Crystal, Space group, Theory, Surface energy γ [J/m2]
CaZnOSe(10-10) slab, "P63mc, no. 186", ML-r2SCAN+rVV10, 0.71